Ag2CdGeO4 in I-42m
functional: ML-r2SCAN
mh*: 1.92 m₀

ZnCdSn2Se5O in R3m
functional: ML-r2SCAN
mh*: 0.87 m₀

Rb5PdAuSe2 in P4/mmm
functional: ML-r2SCAN+rVV10
mh*: 2.52 m₀

Na3Co2F7 in C2
functional: ML-r2SCAN+U
mh*: 26.1 m₀

Cl6GeIn2Pb in Pmc2_1
functional: ML-r2SCAN+rVV10
mh*: 1.52 m₀

CsKMnO8Sn3 in Cc
functional: ML-r2SCAN+U
mh*: 12.6 m₀

CH4Li(CH3)4PCH2S3·CH3 in P-1
functional: ML-r2SCAN+rVV10
mh*: 10.7 m₀

C2HgNa2O6 in P-1
functional: ML-r2SCAN+U
mh*: 4.0 m₀

InNiO6Pu in P-31c
functional: ML-r2SCAN+U
mh*: 4.6 m₀

Cl24Ga3MgTa3 in R-3
functional: ML-r2SCAN+rVV10
mh*: 22.0 m₀

Rb4SiS4 in R-3
functional: ML-r2SCAN+rVV10
mh*: 9.7 m₀

CMgN2 in P6_3/mmc
functional: ML-r2SCAN+rVV10
mh*: 1.56 m₀